# Surrogate-model predictions for materials that may not exist (not calculations)

We ran ML-r²SCAN with HSE06's shift on amorphous indium-germanium-tellurium-sulfur (21 at.% In, 14 at.% Ge, 61 at.% Te and 4 at.% S) (remark: a learned potential made the glass; this method failed a lab check) and found that its estimated Tauc gap is 0.69 eV.